Machine-learning estimates, not calculations

| Formula | Method | Remark | Work of separation [J/m²] |
|---|---|---|---|
| CoSn(0001)/trigonal La2O3(0001) junction | ML-predicted r2SCAN+rVV10 | this method failed a lab check: work of separation | 1 |
| Pbcn W2C(010) on P63/mmc WB2(0001) | ML-predicted r2SCAN+rVV10 | - | 5.95 |
| V(110)/Sr2TiO4(001) junction | ML-predicted r2SCAN+rVV10 | this method failed a lab check: work of separation | 1.57 |
| olivine-structured BeAl2O4(100) covered by Rh(001) | ML-predicted r2SCAN+rVV10 | this method failed a lab check: a work of adhesion's change between two substrates | 1.98 |
| 4H SiC(0001)A/CrCl3(0001) junction | ML-predicted r2SCAN+rVV10 | - | 0.43 |
| Pm-3m K3AuO(110) on R-3m RbNdS2(10-14) | ML-predicted r2SCAN+rVV10 | - | 0.53 |
| CuAu3(111)/Bi2Te2S(0001) junction | ML-predicted r2SCAN+rVV10 | this method failed a lab check: work of separation | 0.73 |
| Pm-3m SmRh(110) on P-4m2 InGaAs2(112) [zincblende (110)] | ML-predicted r2SCAN+rVV10 | this method failed a lab check: work of separation | 1.95 |
| NiSb2(101)/V3S(100) junction | ML-predicted r2SCAN+rVV10 | - | 2.3 |
| cubic CsPbBr3(110)/NaHF2(01-12) junction | ML-predicted r2SCAN+rVV10 | - | 0.27 |
| PtSi(100)/Pt2Si(112) junction | ML-predicted r2SCAN+rVV10 | - | 2.79 |
| FeB-structured TiB(210) covered by Tl(0001) | ML-predicted r2SCAN+rVV10 | this method has passed no lab check, and failed one on pairs that react | 1.68 |